formula, space group, case, method, remark, result
rubidium hexafluorohafnate, P-3m1, -, ML-DFT-r2SCAN, -, static permittivity 7.5
Sr2Pd12P7, P-3, -, ML-DFT-r2SCAN, -, energy of formation -0.69 eV per atom
ReO3/AlGaAs2(001) interface, -, -, ML-DFT-r2SCAN, -, interface energy -2.79 J/m²
Pb4BiFeTi4O15(110) surface, Cmm2, from the bulk band edges, ML-DFT-HSE06, -, ionization potential 5.74 eV
Ni2Al3, P-3m1, "Al and Ni on each other's sites, charge: 0", ML-DFT-r2SCAN, -, energy to exchange two nearby atoms 2.50 eV
tetragonal InGaP2(112) [zincblende (110)]/orthorhombic SrGd2O4(101) stack, -, -, ML-r2SCAN+rVV10 with HSE06 band edges, 4f levels left out, valence offset (film less substrate) 2.12 eV
CaYFeO4, P4/nmm, -, ML-r2SCAN+U, without LO-TO splitting, top optical phonon 732 cm⁻¹
interface of YScO3 with Ba0.5Pb0.5Hf0.75Ti0.25O3 on a (001) SrHfO3 substrate, -, -, an ML model of a dielectric-dependent hybrid with spin–orbit coupling, this method failed a lab check, hole barrier from the first layer into the second -0.44 eV
La2ZrO5, Cmcm, -, ML-DFT-r2SCAN, -, mean lattice thermal conductivity with one isotope of each element at 300 K by the Boltzmann equation in r2SCAN 5.5 W/(m K)
Ba2MgGa, Amm2, -, ML-DFT-r2SCAN, -, energy of formation -0.22 eV per atom
La4Sc4SbS10Cl, P1, -, ML-DFT-r2SCAN, -, energy of formation -2.26 eV per atom
Nb6MoBi(111) surface, F4132, -, ML-DFT-r2SCAN, -, work function 3.77 eV
Cs2PtO2, I4/mmm, -, ML-r2SCAN and r2SCAN+rVV10, -, static permittivity 7.7
MnZnFeF8, P-1, -, ML-r2SCAN+U and HSE06, -, static permittivity 7.3
melt-quenched amorphous Si0.57B0.26Y0.17O0.99N0.53, -, -, ML-r2SCAN+rVV10, a learned potential made the glass, density 3.01 g/cm³
SrGeS2, Pm, -, ML-GW (G₀W₀@HSE06), -, predicted band gap 1.68 eV